Surrogate-model predictions

Task: estimate the estimated HSE06 result for Au at the Si position adjacent to As at the Si position (Au_{Si}–As_{Si}) in 4H-carborundum.
Answer: binding energy (positive if they attract) (Fermi level at the conduction band's bottom) 1.26 eV